Calculated results with some random noise added

Task: estimate the approximate HSE06 hybrid DFT result for Ba on Hf's site next to Y on Hf's site in monoclinic HfO2 [P21/c].
Answer: binding energy of the complex ((Ba_Hf-Y_Hf)′′′ from Ba_Hf′′ + Y_Hf′, positive means attraction) -0.06 eV

Q: What does approximate HSE06 hybrid DFT give for B migration by the interstitial mechanism in SiC [P63mc] (4H, charge +1)?
A: The ΔE_m for migration in the (0 0 1) plane is 1.13 eV.

Task: estimate the approximate HSE06 hybrid DFT result for the (Ge_Y–Si_Y) defect complex in C-type Y2O3.
Answer: binding energy of the complex ((Ge_Y-Si_Y)′′ from Ge_Y′ + Si_Y′, positive means attraction) 0.96 eV

Task: estimate the approximate HSE06 hybrid DFT result for N on S's site next to Nb on Mo's site in 2H-MoS2 [P63/mmc].
Answer: binding energy of the complex (neutral pair from neutral constituents, positive means attraction) 0.49 eV

Task: estimate the approximate HSE06 hybrid DFT result for the (Mg_Ga–S_O) defect complex in beta-Ga2O3.
Answer: (+/−) level relative to the valence band maximum 1.45 eV

Task: estimate the approximate HSE06 hybrid DFT result for the (Al_Hf–La_Hf) defect complex in ZrHfO4 [Pc, monoclinic] (atomically ordered alloy) (remark: the host may rearrange around Al_Hf–La_Hf(0)).
Answer: binding energy of the complex ((Al_Hf-La_Hf)^× from Al_Hf^× + La_Hf^×, positive means attraction) 1.72 eV

Q: What does approximate HSE06 hybrid DFT give for Sr on Zr's site next to Ta on Zr's site in monoclinic ZrO2 [P21/c]?
A: The binding energy of the complex (Fermi level at the conduction band minimum, positive means attraction) is 0.71 eV.

Task: estimate the approximate HSE06 hybrid DFT result for the (Cl_Te–Ga_Cd) defect complex in sphalerite-type CdTe.
Answer: binding energy of the complex ((Cl_Te-Ga_Cd)^•• from Cl_Te^• + Ga_Cd^•, positive means attraction) -0.05 eV

Task: estimate the approximate HSE06 hybrid DFT result for the (Ge_Si–H_i) defect complex in β-Si3N4 [P63/m, hexagonal].
Answer: binding energy of the complex ((Ge_Si-H_i)^• from Ge_Si^× + H_i^•, positive means attraction) 0.12 eV

Task: estimate the approximate HSE06 hybrid DFT result for the (Al_Si–S_O) defect complex in α-quartz SiO2.
Answer: binding energy of the complex ((Al_Si-S_O)^• from Al_Si^× + S_O^•, positive means attraction) 2.31 eV

Q: What does approximate HSE06 hybrid DFT give for the (S_O–S_O) defect complex in wurtzite ZnO [P63mc, hexagonal]?
A: The binding energy of the complex (neutral pair from neutral constituents, positive means attraction) is -0.32 eV.

Q: What does approximate HSE06 hybrid DFT give for the (Si_In–V_P) defect complex in zinc-blende InP?
A: The (+/0) level relative to the valence band maximum is 0.3 eV.

Task: estimate the approximate HSE06 hybrid DFT result for Si_Al in α-Al2O3 (remark: some electrons of Si_Al(-2) may be the host's own).
Answer: (−/2−) level relative to the valence band maximum 7.48 eV

Task: estimate the approximate HSE06 hybrid DFT result for the (As_C–Mg_C) defect complex in C [Fd-3m, cubic].
Answer: binding energy of the complex (neutral pair from neutral constituents, positive means attraction) 5.92 eV

Task: estimate the approximate HSE06 hybrid DFT result for the (As_Si–In_Si) defect complex in diamond cubic Si.
Answer: binding energy of the complex (Fermi level at the valence band maximum, positive means attraction) 0.73 eV

Task: estimate the approximate HSE06 hybrid DFT result for interstitial N next to interstitial N in wurtzite AlN [P63mc].
Answer: binding energy of the complex ((N_i-N_i)′′ from N_i′ + N_i′, positive means attraction) 0.15 eV

Task: estimate the approximate HSE06 hybrid DFT result for Y on La's site next to a vacancy of O in hexagonal La2O3 [P-3m1].
Answer: (0/2−) level relative to the valence band maximum 4.76 eV

Task: estimate the approximate r2SCAN meta-GGA result for Ni migration by the interstitial mechanism in GaN [P63mc] (wurtzite, charge +2, unpaired electrons: 2).
Answer: ΔE_m for migration in the (0 0 1) plane 1.7 eV

Task: estimate the approximate HSE06 hybrid DFT result for the (Zn_Ga–V_As) defect complex in CuAu-I ordered GaInAs2 (atomically ordered alloy).
Answer: binding energy of the complex ((Zn_Ga-V_As)^•• from Zn_Ga′ + V_As^• + 2 h⁺, positive means attraction) 0.66 eV